Estimated by a model fitted to DFT

{"formula": "Al2O3", "case": "Mo on interstitial sites with charge +4, corundum", "xc": "ML-r2SCAN", "hopping barrier for long-range diffusion [eV]": 3.76}
{"formula": "hexagonal SiC (silicon carbide)", "sg": "P63mc", "case": "vanadium hopping between interstitial positions, 4H, charge state -1", "xc": "surrogate r2SCAN meta-GGA", "migration barrier [eV]": 2.78}
{"formula": "ZnS", "case": "Zn-site Cu with an adjacent Zn vacancy [-2], zinc-blende", "xc": "ML-predicted r2SCAN", "hopping barrier for long-range diffusion [eV]": 1.27}
{"formula": "rutile GeO2", "case": "substitutional C on the O sublattice diffusing with a O vacancy in charge state 0", "xc": "estimated HSE06", "diffusion barrier [eV]": 2.9}
{"formula": "BN", "case": "interstitial Cr in charge state +3, hexagonal", "xc": "surrogate HSE06", "energy barrier for diffusion (excluding formation) [eV]": 0.87}
{"formula": "Si3N4", "sg": "P63/m", "case": "interstitially diffusing Pt carrying total charge +2, β-phase", "xc": "ML-predicted r2SCAN", "kinetic barrier to long-range diffusion [eV]": 0.7}
{"formula": "Ge", "sg": "Fd-3m", "case": "Ta(i)(+1), diamond-cubic", "xc": "estimated HSE06", "long-range migration barrier [eV]": 1.6}